Estimated by a model fitted to DFT

1. Cu2O [Pn-3m], C replacing an O atom next to Cl in place of one O atom: ML-HSE06 binding energy (attraction positive) for C_O(-1) + Cl_O(-1) → C_O–Cl_O(-2) 0 eV
2. baddeleyite (ZrO2), boron atom occupying a zirconium site paired with a beryllium interstitial: estimated HSE06 (remark: shallow levels aren't counted) +1/-1 ionization level above the VBM 4.22 eV
3. wurtzite AlN, nearest-neighbor pair of Sc replacing an Al atom and substitutional La on the Al sublattice: estimated HSE06 (remark: shallow levels aren't counted) transition level above valence band (+2/+1) 0.08 eV
4. HfZrO4 [Pc], Re at a site normally held by Hf as a nearest neighbour of a single Ti atom replacing Hf, an ordered alloy: surrogate HSE06 binding energy of the +2 complex 0.18 eV